Surrogate-model predictions

2H-MoS2 (P63/mmc, hexagonal), complex of an In-on-Mo substitution and a Nb-on-Mo substitution by estimated DFT-HSE06 (remark: shallow levels aren't counted) → transition level above valence band (-1/-2) 0.34 eV
α-quartz SiO2 (P3221), Cu on Si's site next to interstitial Li by estimated DFT-HSE06 (remark: shallow levels aren't counted) → transition level above valence band (+1/0) 0.56 eV
α-quartz GeO2 (P3121, trigonal), complex of a Ti-on-Ge substitution and N at an interstitial site by ML-estimated DFT-HSE06 (remark: shallow levels aren't counted) → transition level above valence band (-1/-2) 5.02 eV
3C-SiC, complex of a B-on-C substitution and a Cl-on-C substitution by estimated DFT-HSE06 (remark: shallow levels aren't counted) → transition level above valence band (+2/+1) 1.78 eV
MgO (Fm-3m, cubic), complex of a Ti-on-Mg substitution and an Y-on-Mg substitution by ML-predicted DFT-HSE06 (remark: shallow levels aren't counted) → transition level above valence band (+2/+1) 4.37 eV
c-In2O3, complex of a Nb-on-In substitution and vanadium at an interstitial site by surrogate DFT-HSE06 (remark: shallow levels aren't counted) → transition level above valence band (+2/+1) 2.41 eV
wurtzite AlN (P63mc), Sb on Al's site next to Sn on Al's site by ML-DFT-HSE06 (remark: shallow levels aren't counted) → transition level above valence band (-1/-2) 5.55 eV
monoclinic ZrO2, complex of a F-on-O substitution and a Na-on-Zr substitution by ML-predicted DFT-HSE06 (remark: shallow levels aren't counted) → transition level above valence band (+2/0) 0.48 eV
zinc-blende SiGe, complex of an Al-on-Si substitution and a Ge vacancy, ordered alloy by estimated DFT-HSE06 (remark: shallow levels aren't counted) → transition level above valence band (0/-1) 0.15 eV
wurtzite BeO (P63mc), Ga on Be's site next to interstitial H by estimated DFT-HSE06 (remark: shallow levels aren't counted) → transition level above valence band (+2/0) 4.09 eV
rutile SnO2 (P42/mnm, tetragonal), complex of a N-on-O substitution and a Si-on-Sn substitution by surrogate DFT-HSE06 (remark: shallow levels aren't counted) → transition level above valence band (+3/+2) 1.2 eV
InGaZnO4 (P2/m, monoclinic), complex of a Ca-on-Ga substitution and a Na-on-In substitution, ordered alloy by ML-predicted DFT-HSE06 (remark: shallow levels aren't counted) → transition level above valence band (-2/-3) 1.55 eV